Surrogate-model predictions

When Cs2ZrCl6 (110) on top of Bi2Sn2O7 (110) is calculated with ML-r2SCAN+rVV10, the W_sep is 0.39 J/m2.
We ran ML-r2SCAN+rVV10 on a film of Sb (0001) on TiO2 (001) (brookite structure) (remark: this method failed a lab check: a work of adhesion's change between two substrates) and found that its W_sep is 0.28 J/m2.
When a film of Na (110) on Mo2C (101) (ζ-Fe2N structure) is calculated with ML-r2SCAN+rVV10 (remark: this method has passed no lab check, and failed one on pairs that react), the W_sep is 1.42 J/m2.
When Rh (111) on top of NaYS2 (0001) is calculated with ML-r2SCAN+rVV10 (remark: this method failed a lab check: work of separation), the W_sep is 0.49 J/m2.
When I-42d CuInSe2(101) on P42/mnm TiO2(101) is calculated with ML-r2SCAN+rVV10, the W_sep is 0.42 J/m2.
When P21/c As2Se3(010) on P63/mmc Na3P(0001) is calculated with ML-r2SCAN+rVV10, the W_sep is 0.51 J/m2.
We ran ML-r2SCAN+rVV10 on Tm (10-10) on top of Ca4Bi2O (001) (remark: this method failed a lab check: work of separation) and found that its W_sep is 1.04 J/m2.
When Pm-3m TbHg(110) on Pm-3m TlCl(110) is calculated with ML-r2SCAN+rVV10 (remark: this method failed a lab check: work of separation), the W_sep is 1.3 J/m2.
When Im-3m Li(110) on I41/amd BaCu2O2(100) is calculated with ML-r2SCAN+rVV10 (remark: this method failed a lab check: work of separation), the W_sep is 1.4 J/m2.
When Ba(110) on NaCl(110) (rock salt structure) is calculated with ML-r2SCAN+rVV10 (remark: this method failed a lab check: a work of adhesion's change between two substrates), the W_sep is 0.48 J/m2.
We ran ML-r2SCAN+rVV10 on NbAs (001) on top of Cs (100) and found that its W_sep is 0.9 J/m2.
We ran ML-r2SCAN+rVV10 on Im-3m Ta(111) on Fm-3m PbF2(111) (remark: this method failed a lab check: work of separation) and found that its W_sep is 1.71 J/m2.